Q: What does ML-r2SCAN give for a neutral N vacancy in tetragonal Zr$_7$Ti$_5$HgN$_{11}$ (I4/mmm) (N-rich conditions)?
A: The energy of formation is 1.83 eV.

Task: estimate the ML-r2SCAN result for orthorhombic Cs$_4$ZnMgBi$_2$Te$_2$ (Pccm) (temperature: 300).
Answer: average lattice thermal conductivity κ$_L$ at 300 K without isotope scattering (Boltzmann transport equation, r2SCAN) 0.42 W/m-K

Q: What does ML-r2SCAN give for a (01$\bar{1}$2)-oriented trigonal Sr$_4$Ta$_2$TiO$_{11}$ surface (P$\bar{3}$c1)?
A: The ionization potential is 5.72 eV.

Task: estimate the ML-r2SCAN+U result for monoclinic Sr$_5$Cr$_5$O$_{14}$ (Cm).
Answer: formation energy -2.69 eV/atom